Estimates from a network trained on simulations.

Crystal; Symmetry; Case; Theory; Remark; Result
BaY2F8; C2/m, No. 12; (112) surface; ML-r2SCAN; -; ionization potential (IP) 8.75 eV
trigonal HfS2 (0001)/orthorhombic Ag2O3 (110); -; -; ML-r²SCAN+rVV10 with HSE06 band edges; -; hole barrier from the film into the substrate 0.62 eV
Sb5Te4P5O4; C2/m, No. 12; neutral Vac_P, at the P-rich extreme; ML-r2SCAN; -; formation enthalpy 1.15 eV
CaTeO3; P21/c, No. 14; (001) surface, from the bulk band edges; ML-r2SCAN; -; ionization potential (IP) 5.66 eV
RbMg(NH)(NH2); Pnma, No. 62; -; ML-r²SCAN+rVV10; -; valence-band hole effective mass 1.96 m₀
amorphous La2O3-doped Nb2O5 (10 mol% La2O3); -; -; ML-r2SCAN; a learned potential made the glass; static relative permittivity 24.0
orthorhombic BaSiO3 (001) with a δ-NbN (100) overlayer; -; -; ML-r²SCAN+rVV10 with HSE06 band edges; this method failed a lab check; electron Schottky barrier 1.12 eV
amorphous B92Cu8 oxynitride with 59% N; -; -; ML-r2SCAN; a learned potential made the glass; static relative permittivity 5.50
BaLa2PdPt2; Pnma, No. 62; (101) surface; ML-r²SCAN+rVV10; -; electron work function 2.46 eV
RuMg4; I4/m, No. 87; (110) surface; ML-r2SCAN; -; E_surf 0.98 J/m^2
AlB4As4N; R3m, No. 160; -; ML-r2SCAN; -; r2SCAN electronic dielectric constant 9.0
Cd3CuO4; Cm, No. 8; -; ML-HSE06; -; predicted bandgap energy 1.04 eV
Cd0.5625Hg0.4375S/Al0.3125Ga0.6875As0.8125Sb0.1875 heterojunction on GaAs(001); -; -; ML-HSE06 + spin-orbit coupling; this method failed a lab check; electron barrier from the first layer into the second layer 1.27 eV
Th3SnO8; Immm, No. 71; -; ML-HSE06 with spin-orbit coupling where it matters; -; effective mass of electrons 0.56 m₀
amorphous Nb0.5Si0.5O1.37N0.59 on GaAs; -; -; ML-r²SCAN with hybrid band edges; "a learned potential made the glass; this method failed a lab check"; electron tunneling barrier 0.87 eV
SrSnO3/PbHfO3 on KTaO3(001); -; -; an ML model of a dielectric-dependent hybrid + spin-orbit coupling; this method failed a lab check; hole barrier from the first layer into the second layer -1.42 eV